K4GeSn2 (space group C2221), (010) surface, from the bulk band edges by ML-r²SCAN+rVV10 => valence band maximum below the vacuum level 2.1 eV
tetragonal ZnCu₂SiS₄ (space group I4̄2m, tetragonal), Mn incorporated on the Zn sublattice (MnZn) by ML-r²SCAN with HSE06 band edges (remark: further charges may be stable) => charge-state transition level (1+/0) referenced to the VBM 0.0 eV